{"formula": "RbBiCrCl6", "sg": "C2", "xc": "ML-r2SCAN+U+rVV10", "enthalpy of formation [eV atom⁻¹]": -1.48}